* LaIn6Co6Si2Ru3 in P6/mmm: ML-r2SCAN meta-GGA shear modulus G 64 GPa
* As2CuO8Sr2 in C2/m: ML-r2SCAN+U shear modulus G 24.5 GPa
* BaYCo in R3m: ML-r2SCAN meta-GGA predicted VBM–CBM gap 0.00 eV
* AlPd2Sr in P3m1, Sr–Al antisite pair, charge: 0: ML-r2SCAN meta-GGA defect formation energy E_form of a closely spaced antisite pair 2.16 eV
* Ba2Co2CuF14Mg (111) surface in C2/c: ML-r2SCAN+U surface energy per unit area 0.52 J m⁻²
* SmVZr3 in I4mm: ML-r2SCAN meta-GGA bulk modulus 71 GPa
* B2NbO8P in Cm: ML-r2SCAN+rVV10 shear modulus G 67 GPa
* Ga3BC3 in P63/mmc: ML-r2SCAN+rVV10 shear modulus G 62 GPa
* Bi(0001) deposited on Li3PO4(110): ML-r2SCAN+rVV10 with HSE06 band edges Ec − EF at the interface 5.10 eV
* strontium orthosilicate in Pnma, neutral Sr vacancy defect, Sr-rich: ML-r2SCAN meta-GGA energy of formation 10.04 eV
* a-GeSiSe (atomic ratio Ge:Si:Se = 10:4:86): an ML model of a learned potential density 3.90 g cm⁻³
* F2K2O5Sb2 in C2/c: ML-HSE06 hybrid DFT high-frequency dielectric constant ε∞ 2.73